Estimates, from a fitted model

In Ni3Pb the ML-estimated elastic stiffness c_11 is 180 GPa at room temperature. In Cu11Ge2Se10 the ML-estimated band gap is 1.04 eV at room temperature. In KRhO2 the ML-estimated band gap is 2.14 eV at room temperature. In V2.97Mo0.03Si the ML-estimated elastic stiffness c_11 is 320 GPa at room temperature.